Provenance: each value below was estimated by a machine-learned model emulating the named method, and none was calculated or measured. Some random noise has been added.

Entry for Sn(100) on Si3N4(0001) (β-silicon nitride structure) with S at an areal density of 3.3 nm^-2 trapped beneath the film (remark: not checked against measurements): surrogate r2SCAN work of separation after relaxation = about 0.6 J/m².
Estimated relaxed separation work (lower of the values for leaving the impurity on the film or on the substrate) for the In(101)-on-B-type pentoxide-type Ta2O5(111) interface carrying 11.0 atoms of F per square nanometre (remark: this method failed a lab check: a work of adhesion's change between two substrates) (surrogate r2SCAN+rVV10): 1.28 J/m2.
The surrogate HSE06 value of the neutral binding energy (referenced to the two isolated neutral defects, positive if pairing is favoured) for the P-on-O substitution and the Pd interstitial in adjacent positions in the HfO2 (Pca21) lattice is about 4.2 eV.
With the surrogate HSE06 functional, the neutral-pair binding energy (positive when the pair is more stable than its separate neutral parts) for the F_i defect next to the Au_Si substitutional defect in SiGe (F-43m) works out to 0.47 eV.
The surrogate r2SCAN number for the segregation energy (dopant energy at the best interface site minus that inside the semiconductor) of the amorphous Ta0.7La0.3O2.2/Si(001) interface with substitutional Ge (remark: an idealized interface; a learned potential made the glass) is -0.13 eV.
The defect-defect binding energy that surrogate HSE06 assigns to the Nb_Ge substitutional defect and Co occupying one Ge site on neighbouring sites in Ge (remark: all defects neutral) is 2.0 eV.
As for a pair of adjacent defects in bulk 2H-MoS2 comprising a vacant S site and Bi on the S sublattice, the pairing energy (isolated neutral defects minus neutral pair, positive if bound) with surrogate HSE06 comes out at 0.88 eV.
Within surrogate r2SCAN, the segregation energy (energy change on moving the dopant from inside the semiconductor to its most stable interface site) for an interface between Hf5Si3 and SiGe(110) containing the N_Si substitutional defect (remark: an idealized interface) comes to -4.31 eV.
Result for a pair of adjacent defects in InP (F-43m) comprising an extra Ta atom between lattice sites and substitutional N on the P site, surrogate HSE06 level, neutral binding energy (referenced to the two isolated neutral defects, positive if pairing is favoured): 1.5 eV.
Surrogate HSE06 | Te substituting for P directly beside B on the Ga sublattice in GaP | pair dissociation energy (energy needed to split the neutral pair into isolated neutral defects) | 0.45 eV
Going by surrogate HSE06, the neutral complex binding energy for a vacancy left by a missing Ge atom as a nearest neighbour of a single Y atom replacing Ge in SiGe (F-43m) should be 3.2 eV.
Modelling the Re_Si substitutional defect and substitutional Mg on neighbouring sites in silicon with surrogate HSE06, one finds that the complex binding energy (sum of the two neutral formation energies minus that of the neutral pair) is 1.1 eV.
The short answer is that the surrogate HSE06 pair binding energy for an extra Mn atom between lattice sites next to the Sc interstitial in cubic BN (remark: all defects neutral) is about 3.25 eV.
In this work, the relaxed work of separation (cost per unit area of detaching the film, with the impurity on the more favourable face) for a layer of Mo(110) on a substrate of Sr-ended orthorhombic perovskite-type SrZrO3(101) with an amount of Al equivalent to 0.44 ML sandwiched between them (remark: this method failed a lab check: a work of adhesion's change between two substrates) at the surrogate r2SCAN+rVV10 level is about 2.16 J/m2.
In surrogate HSE06, the interstitial-to-cluster binding energy associated with the complex formed when a single Pt interstitial joins a vacancy decorated with two Be on adjacent substitutional sites in germanium (remark: all defects neutral) is 3.6 eV.
The predicted neutral-state binding energy for a complex of N at an interstitial site and an interstitial Sc atom at nearest-neighbour separation in silicon, using surrogate HSE06, is about 2.9 eV.
